About these data: all values are estimated by a machine-learned model of the named method and are neither calculated nor measured. Some random noise has been added.

The ML-r2SCAN prediction for the energy of segregation (dopant at the optimal interface site minus dopant in the semiconductor) of the Al_Si substitutional defect at the interface of Si(001) with an overlayer of amorphous HfTiO4 (remark: an idealized interface; a learned potential made the glass) is about -0.9 eV.
In the ML-r2SCAN+rVV10 description of lithium niobate-type LiNbO3(11-20) covered first with B at 4.1 atoms per nm² and then with Rh(111) (remark: this method failed a lab check: a work of adhesion's change between two substrates), the relaxed interfacial work of separation is 1.8 J/m2.
Property: defect-pair binding energy; system: a defect pair in SiGe with Sb substituting for Ge next to one Ba atom in place of a host Ge atom (remark: all defects neutral); ML-HSE06 value: about 1.2 eV.
Within ML-r2SCAN+rVV10, the relaxed adhesion energy (work per area to split the interface, minimized over which surface keeps the impurity) for Au(001) on delafossite-type PtCoO2(01-12) with 4.6 atoms/nm² of Ti between them (remark: this method has passed no lab check, and failed one on pairs that react) comes to 3.1 J/m2.
With the ML-HSE06 functional, the neutral-state binding energy for GeO2 (P42/mnm) containing Hf occupying one Ge site and substitutional F on the O site as nearest neighbours works out to 0.82 eV.
For a system consisting of C on the Ge sublattice located at the Ge(110)/C49-TiSi2 (C49) boundary (remark: an idealized interface), the ML-r2SCAN bulk-to-interface transfer energy (dopant energy at the best interface site minus that in the semiconductor) is -1.4 eV.
For a system consisting of a complex of an interstitial Ru atom and Ni substituting for B at nearest-neighbour separation in cubic BN, the ML-HSE06 binding energy (cost of moving the two defects far apart, all species neutral) is 2.40 eV.
The association energy (energy released on pairing, with all species neutral) that ML-HSE06 assigns to one H atom in place of a host O atom and the Mo interstitial in adjacent positions in the Sc2O3 (Ia-3) lattice is 2.3 eV.
The ML-r2SCAN result for the segregation energy (negative when the best interface site is more stable than a site inside the semiconductor) of a single Au interstitial at the interface between Lu5Si3 (relaxed from COD 7222809) and Si(001) (remark: an idealized interface) is -2.7 eV.
The defect-defect binding energy that ML-HSE06 assigns to a pair of adjacent defects in zinc-blende GaAs comprising S on the As sublattice and the Pt-on-Ga substitution (remark: all defects neutral) is 0.5 eV.
For the cluster binding energy (isolated neutral vacancy and dopants minus the neutral cluster) for the MgAs2V complex in Ge (Fd-3m), the ML-HSE06 value is 5.1 eV.
Going by ML-r2SCAN+rVV10, the relaxed adhesion energy (work per area to split the interface, minimized over which surface keeps the impurity) for Ag(111) on β-YF3-type YF3(001) with 0.58 ML of C trapped beneath the film (remark: this method failed a lab check: a work of adhesion's change between two substrates) should be about 0.41 J/m².
Turning to the S-on-Ge substitution at the interface between Yb3Si5 and Ge(001) (remark: an idealized interface), the ML-r2SCAN interface segregation energy (referenced to the dopant inside the semiconductor, negative if the best interface site attracts it) amounts to -2.5 eV.
Note that the ML-r2SCAN+rVV10 relaxed work of separation for RuAl(110) on B-ended ZrB2(0001) (aluminium diboride structure) with 3.1 atoms of C per square nanometre trapped beneath the film (remark: this method has passed no lab check, and failed one on pairs that react) is 3.9 J/m².
If ML-r2SCAN+rVV10 is used for Sn(100) deposited over 9.2 atoms/nm² of Cl on Si-ended Ti3SiC2(0001) (312 MAX structure) (remark: this method has passed no lab check, and failed one on pairs that react), the resulting relaxed film-substrate work of separation is 0.6 J/m².
When interstitial Li at the SiGe(001) face beneath a layer of HfGe (FeB type) (remark: an idealized interface) is treated with ML-r2SCAN, the segregation energy (minimum dopant energy over interface sites minus its energy within the semiconductor) is -0.9 eV.
